# Approximate values from a learned model for materials that may not exist (not first-principles results)

ML-r²SCAN predicts that Zr₅Sc₅V₁₂Ag₂ [Immm] has an energy width ΔE of the hyperbolic window of 0.000 eV.

ML-r2SCAN with HSE06 band edges predicts that a Pr(Ca) center in CaTi₂TeO₈ [Cmmm] (in the growth regime where the defect forms most readily) (remark: further charges may be stable) has a ΔEf(q = +1) with the Fermi energy at the VBM of -1.70 eV.

ML-r2SCAN+U predicts that CuLu₂VO₆ [R3] has a ΔE to next CB (same spin) of 0.09 eV.

ML-r²SCAN predicts that VCr₃Ag₁₂ [P4/mmm] has a volume magnetization μ0M of 0.008 T.